{"compound": "Ge–Si–Sb–Se glass (7 at.% Ge, 5 at.% Si, 50 at.% Sb and 38 at.% Se)", "method": "ML-r2SCAN+D3", "remark": "a learned potential made the glass", "formation energy per atom [eV atom⁻¹]": -0.08}
{"compound": "CsCl₃Tl", "space_group": "No. 65", "method": "ML-r2SCAN+rVV10", "estimated bandgap [eV]": 0.47}
{"compound": "Pb₃O₄(110)/Cu₂ZnGeTe₄(001) interface", "method": "ML-r2SCAN+rVV10 with HSE06 band edges", "band offset VBM(Pb₃O₄) − VBM(Cu₂ZnGeTe₄) [eV]": -1.34}
{"compound": "CaZrO₃", "space_group": "No. 62", "system": "migration of the Ca vacancy, ion charge: 2, path: the easiest", "method": "ML-r2SCAN on a learned potential's paths", "migration barrier [eV]": 2.88}
{"compound": "Ba(110) in contact with Ta₂O₅(100) (B-type pentoxide type)", "method": "ML-r2SCAN+rVV10", "remark": "this method failed a lab check", "W_sep [J m⁻²]": 1.60}
{"compound": "La₇MgSn₂Sb₆", "space_group": "No. 12", "system": "Sb–Mg antisite pair, charge: 0", "method": "ML-r2SCAN+rVV10", "close anti-site pair energy [eV]": 2.08}
{"compound": "Cd24Zn7CoO32", "space_group": "Cm", "system": "Zn and Co on each other's sites, charge: 0", "method": "ML-DFT (r2SCAN)", "close anti-site pair energy [eV]": -0.19}
{"compound": "La₆Y₄In₂Ag₃Rh₁₅", "space_group": "No. 160", "method": "ML-r2SCAN+rVV10", "shear elastic modulus [GPa]": 38.5}
{"compound": "SnO₂", "space_group": "No. 14", "system": "point defect B(Sn)", "method": "ML-DFT (r2SCAN)", "remark": "further charges may be stable", "transition level ε(+1/0) measured from the VBM [eV]": 0.97}
{"compound": "FrRbLiEuF₆", "space_group": "No. 11", "method": "ML-r2SCAN+rVV10", "estimated bandgap [eV]": 0.90}
{"compound": "V₂CuSe₄ bilayer", "method": "ML-r2SCAN+rVV10", "remark": "this method failed a lab check", "work of separation W_sep [J m⁻²]": 0.405}
{"compound": "amorphous SiO₂/HfO₂ interface modified by an oxide layer of 75 at.% P and 25 at.% Sc on a cation basis", "method": "ML-DFT (r2SCAN)", "remark": "a learned potential made the glass; this method failed a lab check; the HfO2 is largely crystalline", "ΔVt [V]": -0.395}
{"compound": "MoFeSn(110) surface", "space_group": "No. 216", "system": "from the bulk band edges", "method": "ML-DFT (r2SCAN)", "ionization potential (IP) [eV]": 4.62}
{"compound": "ScCo₂Al", "space_group": "No. 51", "method": "ML-DFT (r2SCAN)", "estimated bandgap [eV]": 0.00}
{"compound": "Sc₂TiO₅(031) surface", "space_group": "No. 38", "method": "ML-r2SCAN+U+rVV10", "ionization potential (IP) [eV]": 6.57}
{"compound": "SnSe(111) [Cmcm]/CaP(101̄0) interface", "method": "ML-r2SCAN+rVV10 with HSE06 band edges", "band offset VBM(SnSe) − VBM(CaP) [eV]": 0.00}